formula & space group & case & method & remark & result \\
\hline
Ba₂MgAs₂ & Cmc2₁ & thulium-for-barium substitution (Tm_{Ba}) & ML-hybrid DFT (HSE06) & further charges may be stable; 4f levels left out & (+1/0) donor level above the valence band 1.49 eV \\
NaMg₂ReN₄ & Pmn2₁ & - & ML-DFT (r2SCAN) & - & electron effective mass 2.43 mₑ \\
PbHf0.25Ti0.75O3/LaGa0.25Sc0.75O3 on BiScO3(001) & - & - & an ML model of a dielectric-dependent hybrid + SOC & this method failed a lab check & band offset VBM(PbHf₀.₂₅Ti₀.₇₅O₃) − VBM(LaGa₀.₂₅Sc₀.₇₅O₃) 1.00 eV \\
junction between Hg₀.₆₂₅Zn₀.₃₇₅Se₀.₁₂₅Te₀.₈₇₅ and Hg₀.₆₂₅Cd₀.₃₇₅S₀.₃₇₅Te₀.₆₂₅, (001) orientation, at the in-plane lattice constant of Zn₀.₄₃₇₅Cd₀.₅₆₂₅Te & - & - & ML-HSE06 + SOC & this method failed a lab check & band offset CBM(Hg₀.₆₂₅Cd₀.₃₇₅S₀.₃₇₅Te₀.₆₂₅) − CBM(Hg₀.₆₂₅Zn₀.₃₇₅Se₀.₁₂₅Te₀.₈₇₅) -0.26 eV \\